Machine-learning estimates, not calculations

{"compound": "film of MgAu(110) on FePd(001)", "method": "surrogate r2SCAN+rVV10", "W_sep [J/m²]": 2.96}
{"compound": "film of Hf2Si(101) on MoGe2(001)", "method": "surrogate r2SCAN+rVV10", "W_sep [J/m²]": 3.6}
{"compound": "film of YNi2(111) on NdSe(100)", "method": "surrogate r2SCAN+rVV10", "W_sep [J/m²]": 1.87}
{"compound": "film of YbIn(100) on Ta3I7(001)", "method": "surrogate r2SCAN+rVV10", "remark": "this method failed a lab check: work of separation", "W_sep [J/m²]": 0.9}
{"compound": "Cr(110) on VB(111) (CrB structure)", "method": "surrogate r2SCAN+rVV10", "remark": "this method has passed no lab check, and failed one on pairs that react", "W_sep [J/m²]": 4.77}
{"compound": "Fm-3m CoSi2(111) on I4/m Ga2Te5(101)", "method": "surrogate r2SCAN+rVV10", "remark": "this method failed a lab check: work of separation", "W_sep [J/m²]": 1.07}
{"compound": "film of TiSi2(111) [Fddd] on MgB2(10-11)", "method": "surrogate r2SCAN+rVV10", "W_sep [J/m²]": 2.1}
{"compound": "film of Ca2Si(001) on Nb2O5(100)", "method": "surrogate r2SCAN+rVV10", "W_sep [J/m²]": 1.3}
{"compound": "film of Cu3Ge(001) on B13C2(01-12)", "method": "surrogate r2SCAN+rVV10", "W_sep [J/m²]": 2.94}
{"compound": "film of SiSe2(010) on BaZrO3(100)", "method": "surrogate r2SCAN+rVV10", "W_sep [J/m²]": 0.4}
{"compound": "P63/mmc Ru(0001) on Fd-3m LaNi2(111)", "method": "surrogate r2SCAN+rVV10", "W_sep [J/m²]": 3.37}
{"compound": "film of KZnF3(110) on NdRhO3(001)", "method": "surrogate r2SCAN+rVV10", "W_sep [J/m²]": 1.86}
{"compound": "film of YH2(110) on AlTi4N3(0001)", "method": "surrogate r2SCAN+rVV10", "W_sep [J/m²]": 1.99}
{"compound": "film of Nb3Te(110) on SnSe(100) [Pnma]", "method": "surrogate r2SCAN+rVV10", "remark": "this method failed a lab check: work of separation", "W_sep [J/m²]": 2.48}
{"compound": "film of TaN(10-11) [P-62m] on Ti2GaC(0001)", "method": "surrogate r2SCAN+rVV10", "W_sep [J/m²]": 4.24}
{"compound": "P63/mmc PdTe(10-11) on P6/mmm TiB2(10-11)", "method": "surrogate r2SCAN+rVV10", "W_sep [J/m²]": 2.14}